Learned estimates of DFT results for known or invented materials.

Calculations on HgNdO8Te2 in C2/m, monoclinic with ML-r2SCAN+rVV10 yield a mean electron effective mass of 1.56 m_e.
Calculations on Ac2FCl2 in C2/m, monoclinic with ML-r2SCAN+rVV10 yield a mean electron effective mass of 1.13 m_e.
Calculations on CrBiOS2 in C2/m, monoclinic with ML-r2SCAN meta-GGA yield a mean electron effective mass of 0.88 m_e.
With ML-r2SCAN+rVV10, we obtain for Sb14H32I4P2Se2 in P-1, triclinic a mean electron effective mass of 0.70 m_e.